Estimates for ideal, clean interfaces

cubic ZrCoBi(100) grown on tetragonal NdOBr(001) was studied in ML-estimated r2SCAN+rVV10, where its ideal work of separation (W_sep) equals 0.49 J/m².